Neither calculated nor measured, every value below is a machine-learned model's estimate of what the named method would find. Some random noise has been added.

The ML-HSE06 number for the neutral complex binding energy of Cd on the Ga sublattice in the first coordination shell of O at an interstitial site in GaSb is 0.77 eV.
At the ML-HSE06 level, the pair stabilization energy (energy saved by combining two neutral defects into a neutral complex) for bulk hexagonal BN with a single Ta interstitial sitting right next to one Ba atom in place of a host B atom is about 5.98 eV.
We report the ML-HSE06 pair dissociation energy (energy needed to split the neutral pair into isolated neutral defects) for the nearest-neighbour configuration of Br on the S sublattice and Cr occupying one Mo site in monolayer MoS2 as 1.5 eV.
Question: For TiO2 (I41/amd) with Nb at an interstitial site sitting right next to Pt on the Ti sublattice, what is the binding energy (separated minus paired, all defects neutral) in ML-HSE06? Answer: about 3.5 eV.
